Learned estimates of DFT results (not first-principles results).

Ag2 Cd1 Ge1 S3 Se1 (space group Cm, no. 8) was studied in ML-DD-r2SCANH with spin-orbit coupling, where its DD-r²SCANH E$_g$(min. direct) − E$_g$(fundamental) equals 0.004 eV. ordered LiGaTe$_{1.5}$Se$_{0.5}$ (space group C2) was studied in ML-DD-r2SCANH with spin-orbit coupling, where its DD-r²SCANH E$_g$(min. direct) − E$_g$(fundamental) equals 0.070 eV. Ba4In2S2Se5 (space group P4/mbm) was studied in ML-DD-r2SCANH with spin-orbit coupling, where its DD-r²SCANH E$_g$(min. direct) − E$_g$(fundamental) equals 0.006 eV. Within ML-DD-r2SCANH with spin-orbit coupling, ZnBe4S5 (space group I-4) is found to have a DD-r²SCANH E$_g$(min. direct) − E$_g$(fundamental) of 0.399 eV. Within ML-DD-r2SCANH with spin-orbit coupling, Rb$_3$Er$_2$SbS$_6$ (space group C2/m) (remark: 4f levels left out) is found to have a DD-r²SCANH E$_g$(min. direct) − E$_g$(fundamental) of 0.194 eV. Within ML-DD-r2SCANH, H$_5$AlNI (space group Cmc2$_1$) is found to have a DD-r²SCANH E$_g$(min. direct) − E$_g$(fundamental) of 0.104 eV. Sc$_2$Si$_4$O$_{11}$ (space group C222$_1$) was studied in ML-DD-r2SCANH with spin-orbit coupling, where its DD-r²SCANH E$_g$(min. direct) − E$_g$(fundamental) equals 0.041 eV. ordered WSe$_{1.5}$S$_{0.5}$ (space group P6$_3$/mmc) was studied in ML-DD-r2SCANH with spin-orbit coupling, where its DD-r²SCANH E$_g$(min. direct) − E$_g$(fundamental) equals 0.241 eV.